Source of all values: a machine-learned model estimating the named method's output, not calculations or measurements. Some random noise has been added.

Density functional theory with ML-predicted r2SCAN puts the best-site segregation energy for the Pt3Si/Ge(111) interface with Cu at an interstitial site (remark: an idealized interface) at -2.2 eV.
Based on ML-predicted r2SCAN, the interface segregation energy (lowest-energy interface site minus semiconductor bulk site) for the Zn-on-Si substitution at the junction of Er (hcp) and Si(111) (remark: an idealized interface) is estimated at -1.53 eV.
ML-predicted r2SCAN predicts the segregation energy per atom (most stable interface position minus a position inside the semiconductor) for substitutional Se on the Si site at the buried interface of Ta2AlC (MAX phase)-covered Si(111) (remark: an idealized interface) to be about -2.5 eV.
For a single Na interstitial placed at the GdSi-on-Ge(110) interface (remark: an idealized interface), the ML-predicted r2SCAN segregation energy (energy change on moving the dopant from inside the semiconductor to its most stable interface site) is -1.93 eV.
Here the segregation energy (best interface site versus semiconductor bulk, negative values favour pile-up) for substitutional B at the plane of contact between Ni3Ge and Si(111) (remark: an idealized interface) is given by ML-predicted r2SCAN as -0.61 eV.
If ML-predicted r2SCAN is used for one Ga atom in place of a host Si atom at an interface site in the RhSi/Si(110) stack (remark: an idealized interface), the resulting segregation energy (best interface site versus semiconductor bulk, negative values favour pile-up) is -1.0 eV.
The ML-predicted r2SCAN result for the energy of segregation (dopant at the optimal interface site minus dopant in the semiconductor) of an interface between Mo and SiGe(110) containing the vanadium interstitial (remark: an idealized interface) is about -2.47 eV.
Method: ML-predicted r2SCAN; property: interfacial segregation energy (energy at the preferred interface site, taking the semiconductor interior as zero); structure: one Co atom in an interstitial position at the interface that Si(110) forms with Gd3Si5 (remark: an idealized interface); value: -2.2 eV.
The ML-predicted r2SCAN number for the segregation energy (best interface site versus semiconductor bulk, negative values favour pile-up) of the Zn interstitial placed at the NbB-on-Ge(111) interface (remark: an idealized interface) is -1.2 eV.
Checked the ML-predicted r2SCAN interface segregation energy (referenced to the dopant inside the semiconductor, negative if the best interface site attracts it) for an extra O atom between lattice sites at the interface between Zr3Cu4Si2 and Si(110) (remark: an idealized interface) and got -0.9 eV.
The ML-predicted r2SCAN value of the segregation energy (final minus initial energy as the dopant leaves the semiconductor interior for the best interface site) for a single N atom replacing Si at the plane of contact between Ti3Rh5 (relaxed from COD 1523696) and Si(111) (remark: an idealized interface) is about -2.22 eV.
Question: For the Ag interstitial at the interface between Ta and Ge(001) (remark: an idealized interface), what is the interfacial segregation energy (energy at the preferred interface site, taking the semiconductor interior as zero) in ML-predicted r2SCAN? Answer: -1.87 eV.
